Machine-learning estimates, not calculations

V2C (110) on top of Cs2PtCl6 (100) was studied in ML-estimated r2SCAN+rVV10 (remark: this method failed a lab check: work of separation), where its work of interfacial separation equals 0.72 J/m².
Within ML-estimated r2SCAN+rVV10, SrHg (111) on top of Os (0001) is found to have a work of interfacial separation of 2.51 J/m².
Within ML-estimated r2SCAN+rVV10, CrB (111) on top of Cr3C (001) is found to have a work of interfacial separation of 6.26 J/m².
I-4 Cu2ZnSnSe4(100) on Pm-3m SrTiO3(110) was studied in ML-estimated r2SCAN+rVV10, where its work of interfacial separation equals 0.44 J/m².
V2C (010) on top of Ni2In3 (0001) was studied in ML-estimated r2SCAN+rVV10, where its work of interfacial separation equals 2.6 J/m².
Within ML-estimated r2SCAN+rVV10, VNi3 (001) on top of AgScSe2 (10-12) (remark: this method failed a lab check: work of separation) is found to have a work of interfacial separation of 2.16 J/m².
SrNbO3 (100) on top of perovskite CaSnO3 (001) was studied in ML-estimated r2SCAN+rVV10 (remark: this method failed a lab check: work of separation), where its work of interfacial separation equals 3.11 J/m².
Within ML-estimated r2SCAN+rVV10, Li (100) on top of Hf5Te4 (110) is found to have a work of interfacial separation of 0.93 J/m².
SrPd2 (111) on top of In2Ge2O7 (110) was studied in ML-estimated r2SCAN+rVV10 (remark: this method failed a lab check: work of separation), where its work of interfacial separation equals 1.69 J/m².
K2PdCl4 (100) on top of KDyS2 (0001) was studied in ML-estimated r2SCAN+rVV10, where its work of interfacial separation equals 0.78 J/m².
ZrB2 (10-11) on top of CdCN2 (01-12) was studied in ML-estimated r2SCAN+rVV10 (remark: this method failed a lab check: work of separation), where its work of interfacial separation equals 1.56 J/m².
Within ML-estimated r2SCAN+rVV10, Ti2AlN (0001) on top of LiC (112) (remark: this method failed a lab check: work of separation) is found to have a work of interfacial separation of 2.85 J/m².
PtSi (101) on top of Pt (110) was studied in ML-estimated r2SCAN+rVV10, where its work of interfacial separation equals 4.19 J/m².
Within ML-estimated r2SCAN+rVV10, Zr3Al3C5 (0001) on top of K2PtCl6 (111) (remark: this method failed a lab check: work of separation) is found to have a work of interfacial separation of 1.71 J/m².
AuSn (10-10) on top of MoP (10-11) was studied in ML-estimated r2SCAN+rVV10, where its work of interfacial separation equals 2.09 J/m².
Within ML-estimated r2SCAN+rVV10, Pb (111) on top of SrMg (110) is found to have a work of interfacial separation of 1.24 J/m².
Within ML-estimated r2SCAN+rVV10, Ta4AlC3 (0001) on top of Li2S (111) (remark: this method failed a lab check: work of separation) is found to have a work of interfacial separation of 0.76 J/m².
Ni5Ge3 (100) on top of CaSO4 (100) was studied in ML-estimated r2SCAN+rVV10 (remark: this method failed a lab check: work of separation), where its work of interfacial separation equals 0.62 J/m².
the CuZn (110)–PdSi (011) interface was studied in ML-estimated r2SCAN+rVV10 (remark: this method has passed no lab check, and failed one on pairs that react), where its work of separation (WoS) equals 2.32 J/m².
Within ML-estimated r2SCAN+rVV10, Nb (110) on top of LaRh (001) is found to have a work of interfacial separation of 2.9 J/m².
Within ML-estimated r2SCAN+rVV10, Immm V3B4(110) on R-3m Sb(0001) is found to have a work of interfacial separation of 1.58 J/m².
Within ML-estimated r2SCAN+rVV10, LaPt2 (100) on top of Mg3Sb2 (0001) (remark: this method failed a lab check: work of separation) is found to have a work of interfacial separation of 2.04 J/m².
Ta5N6 (10-10) on top of Au (111) was studied in ML-estimated r2SCAN+rVV10, where its work of interfacial separation equals 2.95 J/m².
Within ML-estimated r2SCAN+rVV10, Fm-3m PtIn2(110) on C2/m Sc2Si2O7(010) (remark: this method failed a lab check: work of separation) is found to have a work of interfacial separation of 0.92 J/m².
NbP (001) on top of ZrPtGe (001) was studied in ML-estimated r2SCAN+rVV10, where its work of interfacial separation equals 4.1 J/m².
Pm-3m NdCd(110) on R-3m BaGeF6(11-20) was studied in ML-estimated r2SCAN+rVV10 (remark: this method failed a lab check: work of separation), where its work of interfacial separation equals 0.84 J/m².
Within ML-estimated r2SCAN+rVV10, LiO (11-20) on top of trigonal Si3N4 (10-10) is found to have a work of interfacial separation of 2.92 J/m².
Pm-3n Nb3Au(100) on Im-3m V(100) was studied in ML-estimated r2SCAN+rVV10, where its work of interfacial separation equals 4.46 J/m².
Within ML-estimated r2SCAN+rVV10, LuRh2 (110) on top of Cs2PtC2 (10-10) (remark: this method failed a lab check: work of separation) is found to have a work of interfacial separation of 0.82 J/m².
Fm-3m AgCl(110) on I-42m Cu2ZnGeS4(001) was studied in ML-estimated r2SCAN+rVV10, where its work of interfacial separation equals 0.67 J/m².
PrH2 (110) on top of MgGeP2 (110) was studied in ML-estimated r2SCAN+rVV10 (remark: this method failed a lab check: work of separation), where its work of interfacial separation equals 1.79 J/m².
Within ML-estimated r2SCAN+rVV10, K (100) on top of FeS2 (100) (remark: this method failed a lab check: work of separation) is found to have a work of interfacial separation of 0.96 J/m².